Estimated by a model fitted to DFT

Nb3Sn (100) (Pm-3n)/LaCuO3 (01-12) (R-3c)
functional: ML-predicted r²SCAN+rVV10
interfacial work of separation: 6.67 J/m²